Machine-learning estimates, not calculations

When the Si_B-Mn_i pair in h-BN in P63/mmc is calculated with surrogate HSE06, the complex binding energy, Si_B(-1) + Mn_i(0) → Si_B–Mn_i(-1) is 1.35 eV.
We ran surrogate HSE06 on the Cu interstitial directly beside the Mg monovacancy in MgO in Fm-3m and found that its association energy for v_Mg(-2) + Cu_i(+2) → v_Mg–Cu_i(0) is 3.52 eV.
When Cr_i in the +2 charge state in Al2O3 in C2/m (θ-phase) is calculated with ML-r2SCAN, the migration barrier is 0.71 eV.
We ran ML-HSE06 on Nb on the Al site next to an extra, interstitial Cl atom in w-AlN and found that its binding energy (positive if they attract) (Nb_Al(+2) + Cl_i(+1) → Nb_Al–Cl_i(+3)) is -0.83 eV.
We ran ML-predicted HSE06 on one Mn atom in place of a host Ga atom and Mo at a site normally held by Ga on neighbouring sites in wurtzite GaN and found that its fixed-charge binding energy (q = +2) is 0.73 eV.
We ran ML-estimated HSE06 on an In_Ga substitution next to interstitial As in zinc-blende GaAs and found that its Fermi-level-dependent binding energy at the valence band's top is 0.05 eV.
We ran surrogate HSE06 on potassium substituting for tin next to lithium replacing a tin atom in α-SnO in P4/nmm (remark: shallow levels aren't counted) and found that its transition level for 0/-1 relative to the VBM is 0.17 eV.
We ran estimated HSE06 on a vacancy on the Ga sublattice paired with the K interstitial at nearest-neighbour distance in InGaZnO4 in P2/m (an ordered alloy) and found that its binding energy (positive if they attract) (v_Ga(-2) + K_i(+1) → v_Ga–K_i(-1)) is 2.02 eV.
When one Y atom in place of a host Si atom and one Ge atom in place of a host Si atom on neighbouring sites in Si2N2O in Cmc21 is calculated with ML-estimated HSE06 (remark: shallow levels aren't counted), the -1/-3 ionization level above the VBM is 5.74 eV.
We ran estimated HSE06 on Ba at a C site paired with a N atom occupying a C site in 3C-SiC in F-43m and found that its complex binding energy, Ba_C(-1) + N_C(+1) → Ba_C–N_C(0) is 1.09 eV.
When Ca migration by the interstitial mechanism in ZrSiO4 in I41/amd (zircon-type, charge +2) is calculated with ML-estimated HSE06, the migration energy is 0.25 eV.
We ran estimated HSE06 on one Li atom in place of a host Ga atom directly beside one K atom in an interstitial position in CuAu-type InGaAs2 (an ordered alloy) and found that its binding energy (positive if they attract) (between neutral defects) is 1.24 eV.